Estimated by a model fitted to DFT

When arsenic in place of one hafnium atom next to an oxygen interstitial in monoclinic HfO2 is calculated with ML-estimated HSE06, the complex binding energy, As_Hf(+1) + O_i(+1) → As_Hf–O_i(+2) is 0.17 eV.